Learned estimates of DFT results for materials that may not exist (not calculations)

[ML-r2SCAN+rVV10 with HSE06 band edges] Tl2BeF4(100) (Pnma) covered by YB6(111) (Pm-3m) (remark: this method failed a lab check): Φ_Bn = 1.7 eV